| compound | space group | functional | remark | result |
|---|---|---|---|---|
| Cr₃In₃Fe₂SiRh₇ | No. 164 | ML-r²SCAN | - | plasma frequency ωp 2.43 eV |
| BeTeS3 | Pna21 | ML-r²SCAN+rVV10 | without LO-TO splitting | highest optical phonon frequency at Γ 613 cm-1 |